Surrogate-model predictions

crystal	system	functional	remark	result
hexagonal La₂O₃	(Fe(La) + Si(La)) complex	ML-predicted HSE06	shallow levels aren't counted	transition level above valence band (+3/+2) 0.39 eV
corundum (Al₂O₃)	(Lu(Al) + Y(Al)) complex	estimated HSE06	shallow levels aren't counted	transition level above valence band (+2/+1) 0.15 eV
ferroelectric orthorhombic HfO₂	(La(Hf) + Crᵢ) complex	ML-estimated HSE06	shallow levels aren't counted	transition level above valence band (+3/+2) 1.41 eV
4H-SiC	(As(C) + S(C)) complex	ML-predicted HSE06	shallow levels aren't counted	transition level above valence band (+1/0) 3.12 eV